None of the values below was calculated or measured; each is a machine-learned estimate of what the named method would yield. Some random noise has been added.

Estimated binding energy (positive if they attract) (between neutral defects) for Sn on a lattice site adjacent to Ni on a lattice site in diamond (carbon) (ML-HSE06 hybrid DFT): about 2.1 eV.
Here the pair binding energy (neutral pair from neutral constituents, energy released on pairing) for a complex of a Nb-for-Al substitution and an Y-for-La substitution in rhombohedral perovskite LaAlO3 is given by ML-HSE06 hybrid DFT as 0.60 eV.
For the (S$_{i}$ + As$_{La}$) complex in hexagonal La$_2$O$_3$ (No. 164), the complex binding energy for neutral defects (energy cost of separating the pair) at the ML-HSE06 hybrid DFT level of theory is 4.2 eV.
Checked the ML-HSE06 hybrid DFT association energy for neutral pair from neutral constituents (positive means attraction) for Be on C's site next to interstitial S in C (Fd-3m) and got 9.3 eV.
We consider the Ag-C pair (Ag_Zn–C_O) in zinc(II) oxide, for which the ML-HSE06 hybrid DFT binding energy of the complex (energy cost of separating the pair) for neutral pair from neutral constituents is about 0.54 eV.
When the Be_Ti–C_O pair in rutile TiO2 is treated with ML-HSE06 hybrid DFT, the pair binding energy for neutral pair from neutral constituents (positive = bound) is about 3.8 eV.
Note that the ML-HSE06 hybrid DFT binding energy (positive if they attract) (between neutral defects) for H on Se's site next to Sb on Se's site in 2H-WSe2 (P63/mmc) is 0.49 eV.
Based on ML-HSE06 hybrid DFT, the binding energy (neutral defects, energy cost of separating the pair) for H on O's site next to Pt on Al's site in α-Al2O3 (R-3c) is estimated at 1.2 eV.
For Cr on Ga's site next to interstitial Pd in zinc-blende GaAs (F-43m), the ML-HSE06 hybrid DFT E_b (neutral defects, energy cost of separating the pair) is about 0.6 eV.
Modelling B on Ti's site next to interstitial Cr in rutile TiO2 (P42/mnm) with ML-HSE06 hybrid DFT, one finds that the pair binding energy (neutral pair from neutral constituents, positive if bound) is 4.32 eV.
Turning to the first-neighbour pair formed by one strontium atom in place of a host Mo atom and an adsorbed platinum atom in 1L-MoS2, the ML-HSE06 hybrid DFT binding energy (energy released when two neutral defects form a neutral pair) amounts to about 3.0 eV.
The E_b for neutral defects (positive if bound) for a nearest-neighbor N_F–Sn_Ca pair in cubic CaF2, according to ML-HSE06 hybrid DFT, is 6.13 eV.
For reference, the ML-HSE06 hybrid DFT E_bind (energy released on pairing) for neutral defects for a close fluorine Frenkel pair (Fᵢ–V_{F}) in CaF₂ (Fm3̄m) is 7.6 eV.
The complex binding energy (energy cost of separating the pair) for neutral defects that ML-HSE06 hybrid DFT assigns to the complex formed by substitutional S on the O site and interstitial Ru in α-quartz GeO₂ is about 0.37 eV.
Note on the Te$_{\mathrm{O}}$-C$_{\mathrm{i}}$ associate in ceria (CeO$_2$): complex binding energy for neutral defects (> 0 is attractive) with ML-HSE06 hybrid DFT is 0.9 eV.
The value we adopt for the ML-HSE06 hybrid DFT binding energy of the complex for neutral pair from neutral constituents (energy released on pairing) of the Ru_Mo–Co_i center in 2H-MoS2 (P6_3/mmc, #194) is about 1.01 eV.
